Calculated results with some random noise added

- 4H-SiC [P63mc], P on C's site next to S on C's site: approximate HSE06 association energy (neutral pair from neutral constituents, positive if bound) -0.36 eV
- diamond cubic silicon [Fd-3m], C_i–Zn_Si center: approximate HSE06 (remark: Zn_Si–C_i(0) can rearrange into a lower defect; Zn_Si–C_i(0) has rearranged away from the named sites; the host may rearrange around Zn_Si–C_i(0); Zn_Si–C_i can rearrange into a lower defect) association energy (Zn_Si^{-1} + C_i^{+1} ⇌ (Zn_Si-C_i)^{0}, positive if bound) 1.63 eV
- monoclinic hafnium oxide, Li_i–Sn_Hf center: approximate HSE06 association energy (Fermi level in the middle of the gap, positive if bound) 0.21 eV
- β-gallium oxide [C2/m], O_i–Ge_Ga center: approximate HSE06 association energy (Ge_Ga^{+1} + O_i^{+1} ⇌ (Ge_Ga-O_i)^{+2}, positive if bound) -0.46 eV
- monoclinic zirconia, F_i–Nb_Zr center: approximate HSE06 (remark: Nb_Zr–F_i can rearrange into a lower defect; the host may rearrange around F_i(0); F_i can rearrange into a lower defect) association energy (Nb_Zr^{+1} + F_i^{0} ⇌ (Nb_Zr-F_i)^{+1}, positive if bound) 0.48 eV
- alpha-quartz silica [P3221], K_i–S_O center: approximate HSE06 (remark: S_O–K_i(+2) is lower with its parts further apart) association energy (S_O^{+1} + K_i^{+1} ⇌ (S_O-K_i)^{+2}, positive if bound) -1.25 eV
- alpha-alumina [R-3c], Mg_Al–Ga_Al center: approximate HSE06 (remark: some electrons of Ga_Al–Mg_Al(-3) may be the host's own; some electrons of Ga_Al(-2) may be the host's own) association energy (Ga_Al^{-2} + Mg_Al^{-1} ⇌ (Ga_Al-Mg_Al)^{-3}, positive if bound) -0.8 eV
- wurtzite gallium nitride [P63mc], Va_Ga–Cd_Ga center: approximate HSE06 (remark: Cd_Ga–v_Ga can rearrange into a lower defect) association energy (Cd_Ga^{-1} + Va_Ga^{-1} ⇌ (Cd_Ga-Va_Ga)^{-2}, positive if bound) -0.22 eV
- zinc-blende ZnSe [F-43m], Li on Zn's site next to a vacancy of Se: approximate HSE06 association energy (neutral pair from neutral constituents, positive if bound) 1.61 eV
- HfSiO4 [I41/amd], N on O's site next to Si on Hf's site: approximate HSE06 association energy (N_O^{-1} + Si_Hf^{-1} ⇌ (N_O-Si_Hf)^{-2}, positive if bound) 0.9 eV
- diamond-cubic germanium, Si_Ge–Sb_Ge center: approximate HSE06 association energy (Fermi level at the conduction band minimum, positive if bound) -0.18 eV
- wurtzite zinc oxide, S_O–Cu_Zn center: approximate HSE06 (remark: Cu_Zn–S_O can rearrange into a lower defect) association energy (Fermi level in the middle of the gap, positive if bound) 0.56 eV
- h-boron nitride, O_N–O_N center: approximate HSE06 association energy (O_N^{0} + O_N^{+1} ⇌ (O_N-O_N)^{+1}, positive if bound) 0.43 eV
- diamond (carbon), Va_C–As_C center: approximate HSE06 association energy (neutral pair from neutral constituents, positive if bound) 10.57 eV
- 3C-gallium phosphide, Cd_Ga–Cd_Ga center: approximate HSE06 association energy (Fermi level at the conduction band minimum, positive if bound) -0.33 eV
- cubic gallium arsenide, In_Ga–As_Ga center: approximate HSE06 association energy (neutral pair from neutral constituents, positive if bound) 0.2 eV
- alpha-quartz GeO2 [P3121], P on Ge's site next to P on Ge's site: approximate HSE06 (remark: the host may rearrange around P_Ge–P_Ge(0); the host may rearrange around P_Ge(-1)) association energy (P_Ge^{-1} + P_Ge^{+1} ⇌ (P_Ge-P_Ge)^{0}, positive if bound) 1.08 eV
- A-type lanthanum oxide, H_i–Hf_La center: approximate HSE06 (remark: a level of Hf_La–H_i(-1) may be missing; a level of Hf_La(0) may be missing) association energy (Hf_La^{0} + H_i^{-1} ⇌ (Hf_La-H_i)^{-1}, positive if bound) 0.13 eV
- 2H-aluminum nitride, Va_Al–Ge_Al center: approximate HSE06 (remark: v_Al can rearrange into a lower defect) association energy (Ge_Al^{+1} + Va_Al^{+1} ⇌ (Ge_Al-Va_Al)^{+2}, positive if bound) -0.3 eV
- bixbyite indium oxide, N_O–Mo_In center: approximate HSE06 association energy (neutral pair from neutral constituents, positive if bound) 1.81 eV
- zinc-blende SiGe, Va_Ge–B_Ge center, an ordered alloy: approximate HSE06 (remark: B_Ge–v_Ge(-2) can rearrange into a lower defect; v_Ge(-1) can rearrange into a lower defect) association energy (B_Ge^{-1} + Va_Ge^{-1} ⇌ (B_Ge-Va_Ge)^{-2}, positive if bound) -0.33 eV
- monoclinic IGZO [P2/m], Sn_In–Li_Zn center, an ordered alloy: approximate HSE06 association energy (Li_Zn^{+1} + Sn_In^{+1} ⇌ (Li_Zn-Sn_In)^{+2}, positive if bound) -0.12 eV
- monoclinic HZO [Pc], Sr_Hf–Ga_Hf center, an ordered alloy: approximate HSE06 association energy (Ga_Hf^{-1} + Sr_Hf^{-2} ⇌ (Ga_Hf-Sr_Hf)^{-3}, positive if bound) -0.12 eV
- zinc-blende cadmium telluride, H_i–H_i center: approximate HSE06 association energy (H_i^{-1} + H_i^{+1} ⇌ (H_i-H_i)^{0}, positive if bound) 2.52 eV
- cubic scandium oxide, N_O–Mg_Sc center: approximate HSE06 association energy (neutral pair from neutral constituents, positive if bound) 1.45 eV
- sinoite (disilicon dinitride oxide), P_Si–F_O center: approximate HSE06 (remark: the host may rearrange around F_O(0)) association energy (neutral pair from neutral constituents, positive if bound) 4.59 eV
- 2H-MoS2 [P63/mmc], Cl on S's site next to F on S's site: approximate HSE06 association energy (neutral pair from neutral constituents, positive if bound) 0.35 eV
- rutile tin dioxide [P42/mnm], Va_O–Va_O center: approximate HSE06 association energy (Va_O^{+1} + Va_O^{+1} ⇌ (Va_O-Va_O)^{+2}, positive if bound) 1.87 eV
- zinc-blende indium phosphide, H_i–Be_In center: approximate HSE06 association energy (neutral pair from neutral constituents, positive if bound) 2.28 eV
- zinc-blende aluminum arsenide [F-43m], Va_As–Te_As center: approximate HSE06 (remark: Te_As–v_As can rearrange into a lower defect) association energy (Te_As^{+1} + Va_As^{-1} ⇌ (Te_As-Va_As)^{0}, positive if bound) 0.89 eV
- 2H-tungsten disulfide [P63/mmc], Ta_W–N_S center: approximate HSE06 association energy (N_S^{0} + Ta_W^{-1} ⇌ (N_S-Ta_W)^{-1}, positive if bound) 0.53 eV
- tetragonal zirconium silicate [I41/amd], Y_Zr–Al_Si center: approximate HSE06 association energy (neutral pair from neutral constituents, positive if bound) 0.94 eV